| Compound | Symmetry | Case | Theory | Remark | Result |
|---|---|---|---|---|---|
| Rb9In5As8 | Ccce | - | ML-HSE06 | - | high-frequency dielectric constant 6.8 |
| film of hexagonal magnesium diboride (10-10) on B3 beryllium telluride (100) | - | - | ML-r²SCAN+rVV10 with HSE06 band edges | this method failed a lab check | ΦBn 1.6 eV |
| tantalum(110)/barium tungstate (001) stack | - | - | ML-r²SCAN+rVV10 with HSE06 band edges | - | ΦBn 1.5 eV |
| amorphous Si–Al–Y–O–N (24.9 at.% Si, 10.4 at.% Al, 1.9 at.% Y, 52.2 at.% O and 10.7 at.% N) | - | - | ML-r2SCAN | a learned potential made the glass | predicted electronic gap counting tail states 3.9 eV |
| MgAs2 | I4122 | Ge on As's site, in the growth that favours it most | ML-r²SCAN with HSE06 band edges | further charges may be stable | formation energy for EF in the middle of the band gap 1.4 eV |
| Fe2AlGe2 | P-4c2 | neutral Ge vacancy defect (Vac_Ge), Ge-rich | ML-r2SCAN | - | defect formation energy 0.9 eV |
| Be on InP(001) | - | - | ML-r2SCAN | - | energy per unit interface area 1.4 J/m^2 |
| interface between PtY and hafnium silicate | - | - | ML-r2SCAN | a learned potential made the glass | ideal work of separation with unrelaxed surfaces 1.9 J/m^2 |
| MgS0.25Se0.625Te0.125/InAs0.8125P0.1875 on InAs0.9375Sb0.0625(110) | - | - | ML-HSE06+SOC | this method failed a lab check | band offset VBM(first layer) − VBM(second layer) -1.3 eV |
| potassium tantalate/lead metastannate heterojunction, strained to SrTiO3 (001) | - | - | an ML model of a dielectric-dependent hybrid+SOC | this method failed a lab check | band offset CBM(second layer) − CBM(first layer) 0.1 eV |
| cadmium(0001)/single-layer molybdenum disulfide contact | - | - | ML-r²SCAN+rVV10 | - | work of separation without relaxation 0.5 J/m^2 |
| diamond(110)/tungsten disilicide interface | - | - | ML-r²SCAN with HSE06 band edges | this method failed a lab check | ΦBn 4.4 eV |
| amorphous SiO2/HfO2 with an oxide layer of 75% Ta and 25% La | - | - | ML-r2SCAN | a learned potential made the glass; this method failed a lab check; the HfO2 is largely crystalline | ΔVth -0.26 V |
| Y4CoZn3 | P4/mmm | - | ML-r2SCAN | - | ΔHf -0.3 eV per atom |
| film of α-Ga(001) on cubic indium arsenide (110) | - | - | ML-r²SCAN+rVV10 with HSE06 band edges | this method failed a lab check | ΦBn -0.3 eV |
| Al8SbAs7 | F-43m | Ru on the Sb site (Ru_Sb) | ML-HSE06 | further charges may be stable | (0/1-) thermodynamic transition level above the valence band edge 0.8 eV |
| Ca2Zr7O16 | R-3 | - | ML-r2SCAN | - | bulk modulus 190 GPa |
| RuGaP | Pmn2_1 | - | ML-r2SCAN | - | rigidity modulus 96 GPa |
| ZnAl5 | P63/mmc | - | ML-r2SCAN | - | bulk modulus 91 GPa |
| Nb(110) on In2O3(110) (bixbyite structure) | - | - | ML-r²SCAN+rVV10 with HSE06 band edges | - | ΦBn -0.6 eV |
| stack with a mixed oxide of gallium (50%) and sodium (50%) between amorphous SiO2 and amorphous HfO2 | - | - | ML-r2SCAN | a learned potential made the glass; this method failed a lab check; the HfO2 is largely crystalline | ΔVth -0.85 V |
| interface between PtTc and alumina | - | - | ML-r2SCAN | a learned potential made the glass; this method failed a lab check | effective work function (EWF) 4.8 eV |
| Ca2GaFe | Pmmn | - | ML-r2SCAN | - | ωp 2.3 eV |
| NaUN2 | I4_1/amd | - | ML-r2SCAN | - | effective mass of a hole (m*h) 8 m0 |
| Ge0.6Nd0.4O1.8 on a gallium nitride substrate | - | - | ML-r²SCAN with hybrid band edges | a learned potential made the glass; this method failed a lab check; 4f levels left out | CBO (insulator relative to the semiconductor) 1.4 eV |
| RaAgScS3 | Pnma | - | ML-r2SCAN | - | effective mass of a hole (m*h) 0.9 m0 |
| C16H10N4O4 | P2_1/c | - | ML-r²SCAN+rVV10 | - | effective mass of a hole (m*h) 6 m0 |
| Li4ZrTiN4 | P-3m1 | - | ML-HSE06 | - | predicted band-gap energy 1.9 eV |
| monolayer MoTe2 on PdBi2 | - | - | ML-r²SCAN+rVV10 | - | work of separation without relaxation 0.3 J/m^2 |
| Sr5GeP2 | Pnma | neutral P vacancy, P-rich | ML-r2SCAN | - | defect formation energy 3.6 eV |
| Ca6HfO8 | Fm-3m | H in an interstitial position (H_i), in the growth that favours it most | ML-r²SCAN with HSE06 band edges | further charges may be stable | formation energy for EF in the middle of the band gap 0.9 eV |
| MgP2 | P2_1/c | S on the P site (S_P) | ML-DD-RSH-CAM | further charges may be stable | (1+/0) thermodynamic transition level above the valence band edge 1.1 eV |